Neural-network predictions for possibly hypothetical materials (not first-principles results).

1. amorphous Sr78Al22 oxynitride with 50% N: ML-r²SCAN+rVV10 (remark: a learned potential made the glass) mean cation coordination number 5.04